| formula | symmetry | theory | bandgap calculated with spin–orbit coupling (SOC) [eV] |
|---|---|---|---|
| Cu4GeHfTe6 | Pc | ML-DFT-HSE06 | 0.49 |
| BaAg5Bi2 | Immm | ML-DFT-r2SCAN | 0.00 |
| CoFe2NSb | Cmmm | ML-DFT-r2SCAN | 0.00 |
| Pt2Si5 | P1 | ML-DFT-r2SCAN | 0.01 |